Predictions of a model fitted to DFT for materials that may not exist (not first-principles results).

With ML-HSE06 + spin-orbit coupling, we obtain for the AlAs1−xSbx (x = 0.6875)/ZnxCd1−xSe (x = 0.5625) heterojunction, pseudomorphic on InP(001) (remark: this method failed a lab check) a conduction band step from AlAs0.3125Sb0.6875 to Zn0.5625Cd0.4375Se of -0.75 eV.

With ML-HSE06 + spin-orbit coupling, we obtain for the InxGa1−xAs (x = 0.25)/AlxGa1−xP (x = 0.3125) heterojunction, pseudomorphic on Al0.25Ga0.75P(001) (remark: this method failed a lab check) a conduction band step from In0.25Ga0.75As to Al0.3125Ga0.6875P of 0.18 eV.

With ML-HSE06 + spin-orbit coupling, we obtain for the Ge/In0.4375Al0.5625As0.375P0.625 heterojunction, pseudomorphic on GaSb(110) (remark: this method failed a lab check) a conduction band step from Ge to In0.4375Al0.5625As0.375P0.625 of 0.74 eV.

With ML-HSE06 + spin-orbit coupling, we obtain for GaAs0.375Sb0.625/In0.375Al0.625As0.125Sb0.875 on In0.625Al0.375As(001) (remark: this method failed a lab check) a conduction band step from GaAs0.375Sb0.625 to In0.375Al0.625As0.125Sb0.875 of 0.45 eV.

Calculations on the InxAl1−xP (x = 0.6875)/Al0.25Ga0.75As0.375P0.625 heterojunction, pseudomorphic on Ge(110) with ML-HSE06 + spin-orbit coupling (remark: this method failed a lab check) yield a conduction band step from In0.6875Al0.3125P to Al0.25Ga0.75As0.375P0.625 of 0.08 eV.

Calculations on In0.4375Ga0.5625As0.0625P0.9375/In0.9375Al0.0625As0.25P0.75 on InP(110) with ML-HSE06 + spin-orbit coupling (remark: this method failed a lab check) yield a conduction band step from In0.4375Ga0.5625As0.0625P0.9375 to In0.9375Al0.0625As0.25P0.75 of 0.02 eV.

With ML-HSE06 + spin-orbit coupling, we obtain for the AlAs0.1875P0.1875Sb0.625/In0.25Al0.375Ga0.375Sb heterojunction, pseudomorphic on InP(001) (remark: this method failed a lab check) a conduction band step from AlAs0.1875P0.1875Sb0.625 to In0.25Al0.375Ga0.375Sb of 0.10 eV.

With ML-HSE06 + spin-orbit coupling, we obtain for the InAs1−xPx (x = 0.375)/InxGa1−xSb (x = 0.75) heterojunction, pseudomorphic on In0.5Al0.5Sb(110) (remark: this method failed a lab check) a conduction band step from InAs0.625P0.375 to In0.75Ga0.25Sb of 0.78 eV.

Calculations on the Hg0.125Zn0.375Cd0.5S0.4375Se0.5625/In0.1875Al0.5Ga0.3125As0.3125Sb0.6875 heterojunction, pseudomorphic on GaAs(001) with ML-HSE06 + spin-orbit coupling (remark: this method failed a lab check) yield a conduction band step from Hg0.125Zn0.375Cd0.5S0.4375Se0.5625 to In0.1875Al0.5Ga0.3125As0.3125Sb0.6875 of 0.74 eV.

Calculations on the InAs1−xSbx (x = 0.375)/AlP heterojunction, pseudomorphic on GaSb(001) with ML-HSE06 + spin-orbit coupling (remark: this method failed a lab check) yield a conduction band step from InAs0.625Sb0.375 to AlP of 0.28 eV.

With ML-HSE06 + spin-orbit coupling, we obtain for the InAs1−xPx (x = 0.6875)/AlxGa1−xSb (x = 0.0625) heterojunction, pseudomorphic on InP(110) (remark: this method failed a lab check) a conduction band step from InAs0.3125P0.6875 to Al0.0625Ga0.9375Sb of 0.51 eV.

Calculations on the GaAs1−xSbx (x = 0.6875)/Al0.9375Ga0.0625As0.0625Sb0.9375 heterojunction, pseudomorphic on InP(001) with ML-HSE06 + spin-orbit coupling (remark: this method failed a lab check) yield a conduction band step from GaAs0.3125Sb0.6875 to Al0.9375Ga0.0625As0.0625Sb0.9375 of 0.24 eV.

Calculations on the ZnxMg1−xSe (x = 0.9375)/GaAs1−xSbx (x = 0.0625) heterojunction, pseudomorphic on InP(001) with ML-HSE06 + spin-orbit coupling (remark: this method failed a lab check) yield a conduction band step from Zn0.9375Mg0.0625Se to GaAs0.9375Sb0.0625 of -0.39 eV.

With ML-HSE06 + spin-orbit coupling, we obtain for the GaAs1−xSbx (x = 0.75)/In0.9375Al0.0625As0.8125Sb0.1875 heterojunction, pseudomorphic on GaSb(110) (remark: this method failed a lab check) a conduction band step from GaAs0.25Sb0.75 to In0.9375Al0.0625As0.8125Sb0.1875 of -0.39 eV.

With ML-HSE06 + spin-orbit coupling, we obtain for the InxGa1−xSb (x = 0.1875)/AlxGa1−xSb (x = 0.6875) heterojunction, pseudomorphic on InP(001) (remark: this method failed a lab check) a conduction band step from In0.1875Ga0.8125Sb to Al0.6875Ga0.3125Sb of 0.11 eV.

Calculations on the ZnxMg1−xSe (x = 0.8125)/ZnxCd1−xS (x = 0.375) heterojunction, pseudomorphic on GaAs(001) with ML-HSE06 + spin-orbit coupling (remark: this method failed a lab check) yield a conduction band step from Zn0.8125Mg0.1875Se to Zn0.375Cd0.625S of -0.55 eV.

With ML-HSE06 + spin-orbit coupling, we obtain for Al0.125Ga0.875As0.375P0.625/In0.0625Al0.625Ga0.3125As on GaAs(110) (remark: this method failed a lab check) a conduction band step from Al0.125Ga0.875As0.375P0.625 to In0.0625Al0.625Ga0.3125As of 0.05 eV.

Calculations on the Si1−xGex (x = 0.84375)/Si1−xGex (x = 0.65625) heterojunction, pseudomorphic on In0.3125Ga0.6875P(110) with ML-HSE06 + spin-orbit coupling (remark: this method failed a lab check) yield a conduction band step from Si0.15625Ge0.84375 to Si0.34375Ge0.65625 of -0.04 eV.

With ML-HSE06 + spin-orbit coupling, we obtain for In0.4375Ga0.5625As/Hg0.375Mg0.625S on In0.375Ga0.625As(001) (remark: this method failed a lab check) a conduction band step from In0.4375Ga0.5625As to Hg0.375Mg0.625S of 0.13 eV.

Calculations on CdS0.75Te0.25/GaSb on InP(001) with ML-HSE06 + spin-orbit coupling (remark: this method failed a lab check) yield a conduction band step from CdS0.75Te0.25 to GaSb of 0.78 eV.

With ML-HSE06 + spin-orbit coupling, we obtain for the AlxGa1−xAs (x = 0.125)/AlxGa1−xAs (x = 0.9375) heterojunction, pseudomorphic on Ge(110) (remark: this method failed a lab check) a conduction band step from Al0.125Ga0.875As to Al0.9375Ga0.0625As of 0.04 eV.

Calculations on the Si1−xGex (x = 0.0625)/AlxGa1−xAs (x = 0.75) heterojunction, pseudomorphic on Ge(001) with ML-HSE06 + spin-orbit coupling (remark: this method failed a lab check) yield a conduction band step from Si0.9375Ge0.0625 to Al0.75Ga0.25As of 0.76 eV.

With ML-HSE06 + spin-orbit coupling, we obtain for the InxGa1−xP (x = 0.6875)/AlP heterojunction, pseudomorphic on In0.125Al0.875As(001) (remark: this method failed a lab check) a conduction band step from In0.6875Ga0.3125P to AlP of -0.23 eV.

With ML-HSE06 + spin-orbit coupling, we obtain for Zn0.4375Cd0.5625Se/Al0.25Ga0.75As on GaAs0.5625Sb0.4375(001) (remark: this method failed a lab check) a conduction band step from Zn0.4375Cd0.5625Se to Al0.25Ga0.75As of 0.32 eV.